- Sb3AlP4 (P-43m), Al and Sb on each other's sites, charge: 0: ML-r2SCAN site-exchange energy for two neighboring atoms 1.0 eV
- AgBS2 (R3c), Ag and B on each other's sites, charge: 0: ML-r2SCAN site-exchange energy for two neighboring atoms 2.4 eV
- BeB2N2 (P3m1), B and Be on each other's sites, charge: 0: ML-r2SCAN site-exchange energy for two neighboring atoms 1.2 eV
- RbK2Cu3As2 (R-3m), K and Cu on each other's sites, charge: 0: ML-r2SCAN site-exchange energy for two neighboring atoms 2.1 eV
- Ca2SrO3 (Immm), Ca and Sr on each other's sites, charge: 0: ML-r2SCAN site-exchange energy for two neighboring atoms 0.0 eV
- RbLuScAgO4 (P-3m1), Lu and Sc on each other's sites, charge: 0: ML-r2SCAN site-exchange energy for two neighboring atoms 0.1 eV
- La2Y3Si4 (P21/c), Si and Y on each other's sites, charge: 0: ML-r2SCAN site-exchange energy for two neighboring atoms 4.0 eV
- TiZrO4 (P21), Ti and Zr on each other's sites, charge: 0: ML-r2SCAN site-exchange energy for two neighboring atoms 0.1 eV
- Mg6FeO8 (Fm-3m), Fe and Mg on each other's sites, charge: 0: ML-r2SCAN site-exchange energy for two neighboring atoms 1.2 eV
- Ta2Si (Fddd), Si and Ta on each other's sites, charge: 0: ML-r2SCAN site-exchange energy for two neighboring atoms 4.7 eV
- VO2F (Pmna), F and O on each other's sites, charge: 0: ML-r2SCAN site-exchange energy for two neighboring atoms 0.7 eV
- Y3BiS6 (Ia-3), Bi and Y on each other's sites, charge: 0: ML-r2SCAN site-exchange energy for two neighboring atoms 0.2 eV